Surrogate-model predictions (not first-principles results):

crystalline IrMo on amorphous HfO2 with 4.5 O/nm² between them by ML-r²SCAN (remark: a learned potential made the glass) -> unrelaxed work of separation 2.95 J m-2
PdCoO₂/GaSb (110) contact by ML-r²SCAN -> interfacial energy -1.81 J m-2
amorphous Y43Sr42Si15 oxide by ML-r²SCAN (remark: a learned potential made the glass) -> form. energy -3.35 eV per atom
triclinic CuCdCaSrO₄ in P1 by ML-PBEsol+U -> low-frequency dielectric constant 16.6